| Formula | Space group | Functional | Result |
|---|---|---|---|
| Ba5Be2Bi | I4/mcm | ML-r²SCAN | cohesive energy with SOC 2.55 eV/atom |
| Cu₂ZnGeSe₄(001) grown on SrSiO₃(111̄) | - | ML-r2SCAN+rVV10 | interface dipole 0.76 eV |
| Ru5As3 | Pmm2 | ML-r²SCAN | real part ε1 of the complex permittivity for 633 nm light 6.6 |
| triclinic BSbSe₂S₂ | P1, no. 1 | ML-r2SCAN+rVV10 and r2SCAN | highest longitudinal piezoelectric charge constant d 9.0 pC/N |